ML-r2SCAN meta-GGA predicts that the (10-12) Zr2BiN surface [P63/mmc] has an E_vac − EF of 3.51 eV.

ML-HSE06+SOC predicts that the junction between InxAl1−xSb (x = 0.25) and In0.25Al0.75As0.25Sb0.75 (substrate: InAs(001)) (remark: this method failed a lab check) has a valence band offset of In0.25Al0.75Sb with respect to In0.25Al0.75As0.25Sb0.75 of 0.20 eV.

ML-r2SCAN meta-GGA predicts that BaPt2S3 [P-3m1] (evaluated at temperature T = 300 K) has a lattice thermal conductivity κ_pure of isotopically pure material of 1.98 W m-1 K-1.

ML-r2SCAN meta-GGA gives a pair of Bi_Zn and Zn_Bi antisite defects in LaZnBi [P63/mmc] (charge: 0) an energy cost of swapping two nearby atoms of 1.88 eV.

ML-r²SCAN+rVV10 predicts that a neutral vacancy on the Te sublattice in Be5Sb2Te4 [C2221] (Te-rich regime) has a formation energy of 3.87 eV.

ML-r²SCAN+rVV10 predicts that amorphous Si81B12La7 oxynitride with 62% N (remark: a learned potential made the glass) has a density ρ of 3.06 g/cm3.

ML-r²SCAN with HSE06's shift predicts that amorphous Se71Ge19Si10 (remark: a learned potential made the glass; this method failed a lab check) has an estimated Tauc band gap of 1.74 eV.

ML-r²SCAN+rVV10 predicts that the (001) surface of Cs4In3BiTe7 [P-1] has an ionization potential (IP) of 4.17 eV.

ML-r²SCAN+rVV10 gives CuGa5Se8 [I-4] an average linear thermal expansivity at room temperature of 9.0 ppm/°C.

ML-r²SCAN with HSE06's shift predicts that amorphous La22Sb50Te28 (remark: a learned potential made the glass; this method failed a lab check) has an estimated Tauc band gap of 0.92 eV.

ML-r2SCAN meta-GGA predicts that AlVO4 [C2/m] has a static dielectric constant κ of 19.6.

ML-HSE06 hybrid DFT gives SrCo(SeO3)2 [P21/c] an estimated bandgap energy of 4.73 eV.

ML-r2SCAN meta-GGA gives amorphous Ge46Se32W22 (remark: a learned potential made the glass) a low-frequency dielectric constant of 19.2.

ML-r2SCAN meta-GGA gives SmRhSi2 [Cmcm] a room-temperature resistivity of 27.5 μΩ·cm.

ML-r²SCAN+U gives the (001) Sr3Fe2O6 surface [I222] (from the bulk band edges) an ionization potential (IP) of 4.20 eV.

ML-r2SCAN meta-GGA predicts that the AlGaN2(10-10)/Pd interface has an interface energy per unit area of 1.35 J/m².